Rough figures, taken from calculations and perturbed at random

Compound	Symmetry	Case	Method	Remark	Result
Ni	-	Si on Ni moving with a neighbouring V_Ni, fcc	approximate r2SCAN	-	kinetic barrier to long-range diffusion (in all three dimensions) 1.46 eV
4H-SiC	P63mc	Cl on C's site next to interstitial C	approximate HSE06	Cl_C–C_i(-1) has rearranged away from the named sites	binding energy (positive if they attract) (Cl_C(0) + C_i(-1) → Cl_C–C_i(-1)) 3.87 eV
monoclinic HfO2	-	nearest-neighbour pair of a single C atom replacing O and one Zr atom in place of a host Hf atom	approximate HSE06	-	charge-conserving binding energy for C_O(+3) + Zr_Hf(0) → C_O–Zr_Hf(+3) 0.41 eV
hexagonal GaN	-	single N interstitial next to the Sc-on-Ga substitution	approximate HSE06	-	binding energy associated with Sc_Ga(0) + N_i(0) → Sc_Ga–N_i(0) 0.44 eV
monoclinic ZrO2	P21/c	Hf-on-Zr substitution immediately neighbouring an extra F atom between lattice sites	approximate HSE06	Hf_Zr–F_i(+1) can rearrange into a lower defect; Hf_Zr–F_i can rearrange into a lower defect	transition level for +1/0 relative to the VBM 0.65 eV
diamond cubic Si	-	Au_Si-C_Si complex	approximate HSE06	at or just beyond a band edge in HSE06	ε(-1/-2) above the valence band maximum 1.25 eV
InGaZnO4	P2/m	N at an O site paired with a missing O atom, an ordered alloy	approximate HSE06	N_O–v_O(+6) may not be converged; N_O(+4) may not be converged	binding energy associated with N_O(+4) + v_O(+2) → N_O–v_O(+6) -1.56 eV
α-Ge	-	As_Ge-V_Ge pair	approximate HSE06	-	energy of the -1/-2 transition above the valence band top 0.2 eV
wurtzite AlN	P63mc	vacancy left by a missing N atom with a vacancy left by a missing Al atom as its nearest neighbour	approximate HSE06	-	transition level above valence band (0/-1) 2.03 eV
α-Al2O3	R-3c	substitutional Hf on the Al site adjacent to Mg substituting for Al	approximate HSE06	-	transition level below conduction band (-1/-2) 0.62 eV
alpha-quartz SiO2	-	complex of the Ge_Si substitutional defect and the Mg_Si substitutional defect at nearest-neighbour separation	approximate HSE06	the host may rearrange around Ge_Si–Mg_Si(+2); the host may rearrange around Ge_Si–Mg_Si(+1)	transition level above valence band (+2/+1) 0.28 eV
zinc-blende GaAs	F-43m	substitutional C on the As sublattice next to interstitial Li	approximate HSE06	-	binding energy with pair and constituents neutral 1.38 eV